Estimated by a model fitted to DFT

1. film of rhombohedral RbHoS<sub>2</sub> (0001) on hexagonal Sc<sub>2</sub>O<sub>2</sub>S (0001): estimated r2SCAN+rVV10 work of separation per unit area 0.21 J/m^2
2. film of hexagonal MoN (10-10) on cubic HoTl (100): estimated r2SCAN+rVV10 work of separation per unit area 3.56 J/m^2
3. Rh(001) on TiO2(100) (rutile structure): estimated r2SCAN+rVV10 (remark: this method failed a lab check: a work of adhesion's change between two substrates) interface separation energy 1.26 J/m^2
4. P-6m2 ZrTe(10-11) on P6/mmm HfB2(11-20): estimated r2SCAN+rVV10 work of separation per unit area 3.35 J/m^2
5. film of fcc Al (111) on orthorhombic CaAg (111): estimated r2SCAN+rVV10 work of separation per unit area 1.6 J/m^2
6. film of trigonal MgBr<sub>2</sub> (0001) on cubic ErAuSn (110): estimated r2SCAN+rVV10 work of separation per unit area 0.5 J/m^2
7. film of rhombohedral Bi (0001) on trigonal Sm<sub>2</sub>O<sub>2</sub>Se (01-11): estimated r2SCAN+rVV10 (remark: this method failed a lab check: work of separation) work of separation per unit area 0.24 J/m^2
8. film of cubic Fe<sub>4</sub>N (100) on fcc Au (110): estimated r2SCAN+rVV10 work of separation per unit area 3.72 J/m^2
9. film of cubic RbI (100) on orthorhombic GeAsSe (001): estimated r2SCAN+rVV10 work of separation per unit area 0.23 J/m^2
10. film of rhombohedral Bi<sub>3</sub>Se<sub>4</sub> (0001) on cubic ThN (100): estimated r2SCAN+rVV10 work of separation per unit area 1.87 J/m^2
11. P213 CoSi(110) on P42/ncm AuBr(001): estimated r2SCAN+rVV10 (remark: this method failed a lab check: work of separation) work of separation per unit area 0.37 J/m^2
12. film of hexagonal Ru (0001) on hexagonal Ti (0001): estimated r2SCAN+rVV10 work of separation per unit area 5.84 J/m^2
13. film of cubic ScSb (100) on bcc V (100): estimated r2SCAN+rVV10 work of separation per unit area 3.13 J/m^2
14. P-6m2 TaN(10-10) on P63/mmc MoSe2(0001): estimated r2SCAN+rVV10 (remark: this method failed a lab check: work of separation) work of separation per unit area 0.46 J/m^2
15. P42/mnm IrO2(100) on P21/c Pt5Se4(001): estimated r2SCAN+rVV10 work of separation per unit area 1.46 J/m^2
16. Fm-3m Th(100) on Pm-3n V3Si(100): estimated r2SCAN+rVV10 work of separation per unit area 3.2 J/m^2